Estimates, from a fitted model

Table. ML-estimated forbidden gap [eV].
KMgCl₃ = 7.9
Al₀.₂₅Ga₁.₇₅O₃ = 5.1
K3SrCd12GeAs11 = 0.75
Ca₃.₀₃Zr₀.₉₇Te₃ = 1.5
NbCu₃O₄ = 1.8
Nd₀.₅Gd₀.₅O₂ (P4₂/mnm) = 4.6
PdCl₃ = 1.6
CuSiS2 = 2.8
Li₁.₆Ag₀.₄C₂O₄ = 3.7
CuGa₀.₈₇Al₀.₁₃S₂ (I-42d) = 2.6
CaBi₂La₄O₁₀ = 3.4
Sr₁.₈₈Ca₀.₁₂Sb₂Se₃O₂ = 1.6
ordered Al₀.₇₅In₁.₂₅ZnS₄ = 3.2
AlP₀.₉₇As₀.₀₃ = 2.4
Cs₂OsCl₆ = 1.7
Ba₀.₁₆Sr₁.₈₄ZnWO₆ = 3.7